Formula & Space group & Functional & Mass density [g/cm^3] \\
\hline
ordered Al11In8.5Ga8.5Cu & P4/mmm & ML-r2SCAN & 5.5 \\
Mn5MoRh12Sc3Ta5 & I-4 & ML-r2SCAN & 11 \\